Estimated by a model fitted to DFT

Crystal, Space group, Case, Theory, Reaction energy gain for Br_O(+1) + Ta_Hf(-1) → Br_O–Ta_Hf(0) [eV]
monoclinic HfO2, P21/c, single Ta atom replacing Hf directly beside Br at a site normally held by O, surrogate HSE06, 0.86